Rough figures, taken from calculations and perturbed at random.

System: Tl_Ge or Tl_Si at the Ge/Si(001) interface (1.69·10¹⁴ at./cm²); functional: approximate hybrid DFT (HSE06); E$_{seg}$ (from bulk Ge): about 0.2 eV.
The predicted E$_{c}$(HfGeO$_{4}$) - E$_{c}$(Pr$_{2}$O$_{2}$Se) for I41/a HfGeO4(001) on P-3m1 Pr2O2Se(0001) (remark: 4f levels left out), using approximate r²SCAN+rVV10 with HSE06 band edges, is 0.47 eV.
In the approximate r²SCAN (VASP, relaxed, k points: 4, spin orbit: False) description of a-Ti$_{0.50}$Si$_{0.50}$/Si interface model 7 with Sb_Si in plane 4 (site 3, 4 Si in the first shell), the shift in the Schottky barrier for electrons is -0.5 eV.
If approximate DFT (r2SCAN) is used for interstitial tungsten (W$_{i}$) diffusion in fluorite-type CaF$_{2}$ (q=+2) (remark: 4 of the search's elastic bands or relaxations gave no result, which could hide a lower path; r2SCAN's barrier changed by -0.58 eV from the smaller supercell to the larger, so it may not be converged in the cell's size; The program warned of excitonic_instability at the lowest form or on the highest hop, so an electronic state may not be the lowest; At the highest saddle the closed shell isn't the lowest electronic state), the resulting migration barrier in all three dimensions is 3.9 eV.
The value we adopt for the approximate r²SCAN (VASP, relaxed) E$_{seg}$ relative to the bulk of Si$_{0.5}$Ge$_{0.5}$ contacted by an amorphous Ti$_{0.62}$(Si,Ge)0.38 film containing arsenic on germanium site 2 (adjacent to 4 Ti, 1 Ge and 1 Si, sample 2) is -1.5 eV.
